These calculated values have been blurred a little, so none is exact

Calculations on Ga on Si's site next to interstitial C in 4H-SiC (P63mc) with approximate HSE yield a (+/0) CTL above the VBM of 1.45 eV.
Calculations on F on O's site next to F on O's site in HfZrO4 (Pc) (an ordered alloy) with approximate HSE yield an Eb (positive = bound) for n-type limit, EF = Ec of 0.55 eV.
Calculations on the Be–vacancy pair moving on the Zn sublattice in zincblende ZnS (doubly negative) with approximate r²SCAN yield a migration barrier in all three dimensions of 1.11 eV.
Calculations on Pt migration by the interstitial mechanism in GaP (F-43m) (zinc-blende, charge 0) with approximate HSE yield a migration barrier in all three dimensions of 0.46 eV.
With approximate HSE, we obtain for the C–vacancy complex (CS–VW) in tungstenite (WS₂) (P6₃/mmc, No. 194) an Eb (positive = bound) for neutral pair from neutral constituents of 1.71 eV.
Calculations on the C–H complex (C(O)–Hᵢ) in low quartz (SiO₂) with approximate HSE yield an Eb (positive = bound) for (C(O)-Hᵢ) (q = -1) formed from C(O) (q = 0) + Hᵢ (q = -1) of 4.88 eV.
With approximate HSE, we obtain for Li on Zn's site next to Zn on Ga's site in InGaZnO4 (P2/m) (an ordered alloy) a (0/−) CTL above the VBM of 0.71 eV.
Calculations on the N–vacancy complex (NO–VAl) in θ-Al₂O₃ (C2/m, No. 12) with approximate HSE (remark: N_O–v_Al can rearrange into a lower defect; the host may rearrange around v_Al(+1)) yield an Eb (positive = bound) for (N(O)-V(Al)) (q = +3) formed from N(O) (q = +2) + V(Al) (q = +1) of 6.38 eV.
With approximate HSE, we obtain for the B–Mg complex (BSi–MgSi) in β-Si₃N₄ (remark: the host may rearrange around B_Si–Mg_Si(+1)) an Eb (positive = bound) for p-type limit, EF = Ev of 0.93 eV.
Calculations on the Hf–Si complex (HfAl–SiAl) in wurtzite AlN (P6₃mc, No. 186) with approximate HSE (remark: the host may rearrange around Hf_Al–Si_Al(-2)) yield a (−/2−) CTL above the VBM of 5.8 eV.
Calculations on Cu migration by the interstitial mechanism in Y3Al5O12 (Ia-3d) (garnet, charge +2, unpaired electrons: 1) with approximate r²SCAN yield a migration barrier along [1 1̄ 1̄] of 1.11 eV.
With approximate HSE, we obtain for the Ca–Zn complex (CaGa–ZnGa) in wurtzite GaN (remark: the host may rearrange around Ca_Ga–Zn_Ga(+1)) a (+/−) CTL above the VBM of 0.76 eV.
Calculations on the C–H complex (C(P)–Hᵢ) in zincblende InP with approximate HSE yield an Eb (positive = bound) for n-type limit, EF = Ec of 1.05 eV.
With approximate r²SCAN, we obtain for Mnᵢ migration in tetragonal TiSrO₃ (triply positive, unpaired electrons: 4) a migration barrier in all three dimensions of 1.29 eV.
Calculations on the F–vacancy complex (FO–VSi) in HfSiO₄ (I4₁/amd, No. 141) with approximate HSE (remark: F_O–v_Si(+1) can rearrange into a lower defect; the host may rearrange around F_O–v_Si(+1); F_O–v_Si can rearrange into a lower defect; v_Si(0) can rearrange into a lower defect; v_Si can rearrange into a lower defect) yield an Eb (positive = bound) for (F(O)-V(Si)) (q = +1) formed from F(O) (q = +1) + V(Si) (q = 0) of 2.17 eV.
With approximate HSE, we obtain for Sc on Hf's site next to interstitial Li in monoclinic HfO2 (P21/c) an Eb (positive = bound) for EF = Ev + Eg/2 of 0.48 eV.